Estimates for ideal, clean interfaces

{"formula": "Nb (110) (Im3̄m)/Ta₃Al₂C (110) (P4₁32) junction", "xc": "estimated r2SCAN+rVV10", "work of separation (WoS) [J m⁻²]": 4}
{"formula": "I41/amd WB(001) on P6422 TaSi2(10-10)", "xc": "estimated r2SCAN+rVV10", "work of separation (WoS) [J m⁻²]": 3.55}
{"formula": "NbN (101̄0) (P6̄m2)/Fe (100) (Im3̄m) junction", "xc": "estimated r2SCAN+rVV10", "work of separation (WoS) [J m⁻²]": 3.96}
{"formula": "W₂C (101) (Pbcn)/TiB (001) (Pnma) junction", "xc": "estimated r2SCAN+rVV10", "work of separation (WoS) [J m⁻²]": 5.31}
{"formula": "BiI₃ (011̄2) (R3̄)/AlP (110) (F4̄3m) junction", "xc": "estimated r2SCAN+rVV10", "work of separation (WoS) [J m⁻²]": 0.45}
{"formula": "Ba₂BiSbO₆ (101̄4) (R3̄)/ScNiBi (110) (F4̄3m) junction", "xc": "estimated r2SCAN+rVV10", "work of separation (WoS) [J m⁻²]": 2.02}
{"formula": "Ti₃AlN (110) (Pm3̄m)/CuGaS₂ (101) (I4̄2d) junction", "xc": "estimated r2SCAN+rVV10", "remark": "this method failed a lab check: work of separation", "work of separation (WoS) [J m⁻²]": 2.95}
{"formula": "LaCd (110) (Pm3̄m)/CrB (010) (Cmcm) junction", "xc": "estimated r2SCAN+rVV10", "work of separation (WoS) [J m⁻²]": 2.89}
{"formula": "LiGa (111) (Fd3̄m)/Mo (110) (Im3̄m) junction", "xc": "estimated r2SCAN+rVV10", "work of separation (WoS) [J m⁻²]": 2.75}
{"formula": "Rh (110) (Fm3̄m)/PtSe₂ (0001) (P3̄m1) junction", "xc": "estimated r2SCAN+rVV10", "work of separation (WoS) [J m⁻²]": 1.89}
{"formula": "HfO₂ (110) (Pca2₁)/Bi₁₂SiO₂₀ (110) (I23) junction", "xc": "estimated r2SCAN+rVV10", "work of separation (WoS) [J m⁻²]": 1.78}
{"formula": "Fm-3m YH2(111) on P-3m1 Ta2C(01-11)", "xc": "estimated r2SCAN+rVV10", "work of separation (WoS) [J m⁻²]": 2.11}
{"formula": "C2/m Nb6C5(11-1) on Pm-3m LuMg(111)", "xc": "estimated r2SCAN+rVV10", "work of separation (WoS) [J m⁻²]": 3.64}
{"formula": "In (110) (I4/mmm)/ScSi (111) (Cmcm) junction", "xc": "estimated r2SCAN+rVV10", "work of separation (WoS) [J m⁻²]": 1.39}
{"formula": "Cmcm NiB(010) on Cmcm LaRh(111)", "xc": "estimated r2SCAN+rVV10", "work of separation (WoS) [J m⁻²]": 2.91}
{"formula": "Pm-3m Sc3InN(110) on Fm-3m Pt(111)", "xc": "estimated r2SCAN+rVV10", "work of separation (WoS) [J m⁻²]": 4.15}
{"formula": "Cs₂O (0001) (R3̄m)/MgPSe₃ (0001) (R3̄) junction", "xc": "estimated r2SCAN+rVV10", "work of separation (WoS) [J m⁻²]": 0.34}
{"formula": "CuSe₂ (101) (Pnnm)/BiOCl (001) (P4/nmm) junction", "xc": "estimated r2SCAN+rVV10", "remark": "this method failed a lab check: work of separation", "work of separation (WoS) [J m⁻²]": 0.21}
{"formula": "Nb₃B₄ (001) (Immm)/CeO₂ (111) (Fm3̄m) junction", "xc": "estimated r2SCAN+rVV10", "remark": "this method failed a lab check: work of separation", "work of separation (WoS) [J m⁻²]": 3.08}
{"formula": "P63/mmc SrCuAs(10-12) on Fm-3m Xe(100)", "xc": "estimated r2SCAN+rVV10", "work of separation (WoS) [J m⁻²]": 0.19}
{"formula": "Hf₃Ge (100) (P4₂/n)/Th (100) (Fm3̄m) junction", "xc": "estimated r2SCAN+rVV10", "work of separation (WoS) [J m⁻²]": 2.72}
{"formula": "PrCd (111) (Pm3̄m)/YSi₂ (001) (I4₁/amd) junction", "xc": "estimated r2SCAN+rVV10", "work of separation (WoS) [J m⁻²]": 2.22}
{"formula": "MoP (0001) (P6̄m2)/TlInS₂ (0001) (P6₃/mmc) junction", "xc": "estimated r2SCAN+rVV10", "remark": "this method failed a lab check: work of separation", "work of separation (WoS) [J m⁻²]": 1.06}
{"formula": "HoRh (110) (Pm3̄m)/Bi₂O₂Se (103) (I4/mmm) junction", "xc": "estimated r2SCAN+rVV10", "remark": "this method failed a lab check: work of separation", "work of separation (WoS) [J m⁻²]": 2.36}